Surrogate-model predictions

Calculations on the BeTe (111)A/Mg₂Si (111) interface with ML-estimated r2SCAN+rVV10 yield a work of separation W_sep of 0.94 J m⁻².
With ML-estimated r2SCAN+rVV10, we obtain for Pnna BiNbO4(100) on P63mc ZnO(11-20) a work of separation W_sep of 1.45 J m⁻².
Calculations on the Zr₂Ni (101)/BaBiO₃ (111) interface with ML-estimated r2SCAN+rVV10 (remark: this method failed a lab check: work of separation) yield a work of separation W_sep of 4.19 J m⁻².
With ML-estimated r2SCAN+rVV10, we obtain for the V (100)/YGe (001) interface a work of separation W_sep of 2.6 J m⁻².
Calculations on the LiZn (100)/VB₂ (101̄2) interface with ML-estimated r2SCAN+rVV10 yield a work of separation W_sep of 3.02 J m⁻².
Calculations on P63/mmc Be(10-10) on Fm-3m Cu(111) with ML-estimated r2SCAN+rVV10 yield a work of separation W_sep of 3.52 J m⁻².
Calculations on the interface between Pt (001) and NbC (110) (rock salt structure) with ML-estimated r2SCAN+rVV10 (remark: this method has passed no lab check, and failed one on pairs that react) yield a work of separation W_sep of 4.69 J m⁻².
Calculations on the CoGa₃ (001)/MoP (101̄0) interface with ML-estimated r2SCAN+rVV10 yield a work of separation W_sep of 2.97 J m⁻².
With ML-estimated r2SCAN+rVV10, we obtain for Pm-3n Nb3Te(111) on Fm-3m Cu(110) a work of separation W_sep of 3.89 J m⁻².
With ML-estimated r2SCAN+rVV10, we obtain for the interface between Ba (110) and NaCl (001) (rock salt structure) (remark: this method failed a lab check: a work of adhesion's change between two substrates) a work of separation W_sep of 0.27 J m⁻².
With ML-estimated r2SCAN+rVV10, we obtain for the TaC (100)/InGaSb₂ (100) [zincblende (110)] interface (remark: this method failed a lab check: work of separation) a work of separation W_sep of 0.8 J m⁻².
Calculations on the Ta₂Si (101)/Ir (110) interface with ML-estimated r2SCAN+rVV10 yield a work of separation W_sep of 6.1 J m⁻².
With ML-estimated r2SCAN+rVV10, we obtain for Pnma TiB(001) on I4/mmm Sr3Ti2O7(001) (remark: this method failed a lab check: work of separation) a work of separation W_sep of 1.82 J m⁻².
Calculations on the LaSn₃ (110)/ZnSiAs₂ (110) interface with ML-estimated r2SCAN+rVV10 (remark: this method failed a lab check: work of separation) yield a work of separation W_sep of 1.07 J m⁻².
With ML-estimated r2SCAN+rVV10, we obtain for the interface between Co (0001) and Zr-terminated ZrB₂ (0001) (aluminium diboride structure) (remark: this method has passed no lab check, and failed one on pairs that react) a work of separation W_sep of 4.81 J m⁻².
Calculations on the ScSb (100)/Bi₂Se₃ (0001) interface with ML-estimated r2SCAN+rVV10 (remark: this method failed a lab check: work of separation) yield a work of separation W_sep of 0.28 J m⁻².
With ML-estimated r2SCAN+rVV10, we obtain for the Mg (101̄1)/MgTiO₃ (101̄4) interface (remark: this method failed a lab check: work of separation) a work of separation W_sep of 1.19 J m⁻².
Calculations on the TbHg (111)/KF (100) interface with ML-estimated r2SCAN+rVV10 (remark: this method failed a lab check: work of separation) yield a work of separation W_sep of 0.56 J m⁻².
Calculations on the In (001)/TaS₃ (102̄) interface with ML-estimated r2SCAN+rVV10 yield a work of separation W_sep of 0.42 J m⁻².
Calculations on P-3m1 CaZn2As2(0001) on F-43m BeSe(110) with ML-estimated r2SCAN+rVV10 yield a work of separation W_sep of 0.42 J m⁻².
With ML-estimated r2SCAN+rVV10, we obtain for the VTc (111)/CdSnAs₂ (110) interface (remark: this method failed a lab check: work of separation) a work of separation W_sep of 3.15 J m⁻².
With ML-estimated r2SCAN+rVV10, we obtain for the NdS₂ (010)/Sr₃Ti₂O₇ (001) interface a work of separation W_sep of 0.78 J m⁻².
With ML-estimated r2SCAN+rVV10, we obtain for the InTe (100)/Cu₃Ge (100) interface a work of separation W_sep of 1.05 J m⁻².
With ML-estimated r2SCAN+rVV10, we obtain for Tl(0001) on CaTiO3(100) (orthorhombic perovskite structure) (remark: this method failed a lab check: a work of adhesion's change between two substrates) a work of separation W_sep of 0.47 J m⁻².
Calculations on the interface between V (110) and Ta₂C (011̄1) (anti-CdI2 structure) with ML-estimated r2SCAN+rVV10 (remark: this method has passed no lab check, and failed one on pairs that react) yield a work of separation W_sep of 4.76 J m⁻².
With ML-estimated r2SCAN+rVV10, we obtain for the LiPd (0001)/TaO₂ (100) interface a work of separation W_sep of 1.58 J m⁻².
With ML-estimated r2SCAN+rVV10, we obtain for the PtTe (0001)/Ge₂ON₂ (010) interface (remark: this method failed a lab check: work of separation) a work of separation W_sep of 0.51 J m⁻².
Calculations on the MnAl (001)/ZrW₂ (100) interface with ML-estimated r2SCAN+rVV10 yield a work of separation W_sep of 4.71 J m⁻².
Calculations on Pm-3m Ti3AlN(111) on R-3m NiCl2(0001) with ML-estimated r2SCAN+rVV10 (remark: this method failed a lab check: work of separation) yield a work of separation W_sep of 0.34 J m⁻².
With ML-estimated r2SCAN+rVV10, we obtain for the CuAl₂ (101)/TmMg (110) interface a work of separation W_sep of 2.52 J m⁻².
With ML-estimated r2SCAN+rVV10, we obtain for the NiAl (110)/KDyS₂ (101̄4) interface (remark: this method failed a lab check: work of separation) a work of separation W_sep of 0.94 J m⁻².
With ML-estimated r2SCAN+rVV10, we obtain for the PbZrO₃ (001)/CsF (100) interface a work of separation W_sep of 1.59 J m⁻².